Q: What does ML-r2SCAN with hybrid band edges give for 1L-WSe₂ covered by Nb₂O₅ (remark: a learned potential made the glass; this method failed a lab check)?
A: The electron barrier height is -0.52 eV.

Task: estimate the ML-r2SCAN with hybrid band edges result for 4H-SiC covered by AlInO₃ (remark: a learned potential made the glass; this method failed a lab check).
Answer: electron barrier height -1.37 eV